Neural-network predictions for known or invented materials (not calculations)

With ML-r2SCAN, we obtain for the interface between Al3Mg and ZrO2 (remark: a learned potential made the glass; this method failed a lab check) an effective workfunction Φ_eff of 3.58 eV. With ML-r2SCAN with HSE06's shift, we obtain for melt-quenched amorphous Sn–Te–Se (6 at.% Sn, 5 at.% Te and 89 at.% Se) (remark: a learned potential made the glass; this method failed a lab check) an estimated E_Tauc of 1.26 eV. Calculations on orthorhombic Au2CuTi3 (Pmma) with ML-r2SCAN yield an estimated Eg of 0.00 eV. Calculations on orthorhombic diphosphorus pentoxide (P212121) with ML-r2SCAN+U yield a bulk modulus of 71 GPa. Calculations on monoclinic Ni3In2Zn2Al2Mg3O12 (P21) with ML-r2SCAN yield a r2SCAN-calculated ε_inf of 4.99. Calculations on tetragonal Cd2PbF8 (I-42m) with ML-r2SCAN yield a low-frequency dielectric constant of 9.5. With ML-r2SCAN+rVV10 with HSE06 band edges, we obtain for orthorhombic MgGeN2(010) contacted by body-centered cubic Ta(110) (remark: this method failed a lab check) a ΦBn of 1.32 eV. With ML-r2SCAN+rVV10, we obtain for monoclinic Sc2Rb2As2O (C2/m) an effective mass of electrons of 0.69 m0. With ML-r2SCAN+rVV10, we obtain for amorphous Ga93Al7 oxide (remark: a learned potential made the glass) an E-modulus of 120 GPa. Calculations on melt-quenched amorphous TaZnTiOx (Ta:Zn:Ti = 55:28:17) with ML-r2SCAN (remark: a learned potential made the glass) yield a static relative permittivity of 19.6. With ML-r2SCAN, we obtain for monoclinic GaAgY2 (P21/m) an estimated Eg of 0.00 eV. With ML-r2SCAN, we obtain for RbGaO2 (I-42d) an enthalpy of formation of -2.02 eV atom⁻¹. Calculations on Pt alloyed with Ba (T = 900 K) with ML-r2SCAN yield a grain boundary segregation free energy of -1.90 eV. Calculations on the (110) surface plane of orthorhombic RuSeO (Pmn21) with ML-r2SCAN yield an ionization potential of 5.06 eV. With ML-r2SCAN, we obtain for tetragonal Al5Ti2Ge (P-4m2) an enthalpy of formation of -0.40 eV atom⁻¹. With ML-r2SCAN+rVV10, we obtain for the 1L-BiOI/Cu3Au(111) interface a Wad (unrelaxed) of 0.47 J m-2. With ML-r2SCAN+U, we obtain for the (131) surface plane of monoclinic NiCa5O6 (C2/m) (from the bulk band edges) an ionization potential of 4.37 eV. Calculations on a-Fe–Ti–B (68 at.% Fe, 11 at.% Ti and 21 at.% B) with ML-r2SCAN (remark: a learned potential made the glass) yield an E_form of -0.03 eV atom⁻¹. Calculations on the (100) surface plane of tetragonal CoMgSi (P4/nmm) with ML-r2SCAN yield a surface energy σ of 1.68 J m-2. With ML-r2SCAN+D4, we obtain for the (110) surface of Ag3SbS4 (Pmn21) an ionization potential of 5.75 eV. Calculations on TiAl in contact with Si(111), with O segregated at the interface with ML-r2SCAN with HSE06 band edges (remark: this method failed a lab check) yield a ΦBn of 0.36 eV. Calculations on the (311) surface plane of cubic FeRbCs2F6 (Fm-3m) with ML-r2SCAN yield a surface energy σ of 0.38 J m-2. With ML-r2SCAN, we obtain for IrPdAl (Fdd2) a shear modulus μ of 78 GPa. With ML-r2SCAN+rVV10, we obtain for monoclinic SnSr5S6 (C2/m) a hole eff. mass of 3.20 m0. Calculations on the (011) surface plane of orthorhombic Al7MgBa2 (C222) with ML-r2SCAN+rVV10 yield an E_vac − EF of 3.45 eV. Calculations on monoclinic TlNa3Br4 (P2/c) with ML-r2SCAN+rVV10 yield a hole eff. mass of 1.22 m0. Calculations on the (211) surface plane of cubic Pd3Ge (Pm-3m) with ML-r2SCAN+rVV10 yield a surface energy σ of 1.82 J m-2. Calculations on a neutral O vacancy in Ca2FeOsO6 (P-1) (O-rich) with ML-r2SCAN+U yield an E_form of 4.32 eV. With ML-r2SCAN, we obtain for the (110) surface of Co2Ge5 (C2/c) a r²SCAN adsorption energy of CH3 of 0.49 eV. Calculations on the (110) surface plane of tetragonal lanthanum orthotellurate (P4/mbm) (from the bulk band edges) with ML-r2SCAN yield an ionization potential of 5.67 eV. With ML-r2SCAN+rVV10 with HSE06 band edges, we obtain for cubic Cu3NbSe4(110) on TiO2(110) (P42/mnm) a hole barrier from the film into the substrate of 2.52 eV. Calculations on a nitrogen atom occupying a sulfur lattice site in cubic Cr4MnCdS8 (F-43m) (at the chemical potential limit most favorable to the defect) with ML-r2SCAN with HSE06 band edges (remark: further charges may be stable) yield a defect formation energy E^f for a mid-gap Fermi level of 2.29 eV.